Estimated by a model fitted to DFT

1. La(111) on BeO(10−10) (wurtzite structure): ML-predicted r2SCAN+rVV10 (remark: this method failed a lab check: a work of adhesion's change between two substrates) work of separation 0.8 J/m²